Machine-learning estimates, not calculations

ML-estimated HSE06 predicts that Pt on Si's site next to interstitial Cl in 3C-SiC has a binding energy when E_F lies at mid-gap of 1.42 eV.
ML-HSE06 predicts that S on the O site beside La substituting for Hf in polar orthorhombic HfO2 has a binding energy for La_Hf(-1) + S_O(+6) → La_Hf–S_O(+5) of 1.6 eV.
ML-predicted HSE06 predicts that the 1NN complex of N at an interstitial site with the Ca-on-Ga substitution in wurtzite GaN [P63mc] has a binding energy of the -1 complex of 0.42 eV.